Machine-learning estimates, not calculations

monoclinic ZnV2O6(10-1) covered by monoclinic HfTe3(001) / surrogate r2SCAN+rVV10 (remark: this method failed a lab check: work of separation) / W_sep 0.3 J/m²
tetragonal Pb2ZrTiO6(100) [perovskite (110)] covered by hexagonal MnSb(10-10) / surrogate r2SCAN+rVV10 (remark: this method failed a lab check: work of separation) / W_sep 1.07 J/m²
Fm-3m CsH(100) on Fm-3m K2Pt(110) / surrogate r2SCAN+rVV10 / W_sep 0.33 J/m²
Fd-3m YIr2(110) on P21/c ZnAs2(100) / surrogate r2SCAN+rVV10 (remark: this method failed a lab check: work of separation) / W_sep 2.68 J/m²